ML estimates for possibly hypothetical materials (not calculations)

We ran ML-DFT-r2SCAN on melt-quenched amorphous yttrium aluminum silicon oxide (Al/(Y+Al+Si) = 0.24, Si/(Y+Al+Si) = 0.16) (remark: a learned potential made the glass) and found that its energy of formation (E_form) is -3.47 eV atom⁻¹.

We ran ML-r2SCAN+rVV10 with HSE06 band edges on a missing Cu atom (v_{Cu}) in Cu2InGaTe4 (I-42m) (remark: further charges may be stable) and found that its acceptor ionization energy (1-/0) is 0.03 eV.

When Ni5Ge (I4/m) is calculated with ML-DFT-r2SCAN, the K0 is 214 GPa.

When As2Sb9 (R32) is calculated with ML-DD-RSH-CAM with spin-orbit coupling, the predicted VBM–CBM gap is 0.49 eV.

When YTaN2 (R-3m) is calculated with ML-DFT-r2SCAN, the bulk resistivity at room temperature is 31.4 micro-ohm cm.

When In0.0625Ga0.9375As0.875Sb0.125/AlAs0.25P0.75 on Si0.5Ge0.5(001) is calculated with ML-HSE06 + spin-orbit coupling (remark: this method failed a lab check), the conduction band lineup (second layer measured from the first layer) is -0.23 eV.

We ran ML-r2SCAN and HSE06 on Y3NiAlSe7 (P6_3) and found that its εs is 15.6.

We ran ML-DFT-r2SCAN on the Tl2HfS3(001) surface (P2_1/m) and found that its E_vac − E_VBM is 4.46 eV.

When Ba7GdZr2Ti6O23N (Cm) is calculated with ML-DFT-r2SCAN, the G is 76 GPa.

We ran ML-DFT-r2SCAN on zinc-blende AgBr and found that its ΔHf is -0.42 eV atom⁻¹.

When Th3S5O16 (P-31m) is calculated with ML-DFT-HSE06, the predicted VBM–CBM gap is 5.62 eV.

When Na3YO3 (Pm-3m) is calculated with ML-r2SCAN+rVV10, the predicted VBM–CBM gap is 1.62 eV.